Crystal  Symmetry  Functional  P-wave velocity VP [km/s]
AlGa2RuSc3Si2  Amm2, No. 38  ML-r²SCAN  6.70
Pt2Hf6Ba  P4/mmm, No. 123  ML-r²SCAN  3.29
Ag3AlY  R-3m, No. 166  ML-r²SCAN  4.24
Sr4AlGaCu2O10  F-43m  ML-r²SCAN  6.61
Au13Mg3  P4/mmm, No. 123  ML-r²SCAN  3.19
Zr45S16  C2/m, No. 12  ML-r²SCAN  5.67
Fe2Pd3Ru3  Cmmm, No. 65  ML-r²SCAN  5.55
Si3NiGe18H21N11O5  C2/m, No. 12  ML-r²SCAN+rVV10  3.73
IrCaPt2Zn4  Amm2  ML-r²SCAN  3.80
Sn7Be3Zr6Ge12  Fmmm, No. 69  ML-r²SCAN  4.90
V3Zn2Ca3O12  I41/acd, No. 142  ML-r²SCAN+U  6.89
Ba3ScRhO6  R-3c  ML-r²SCAN  5.45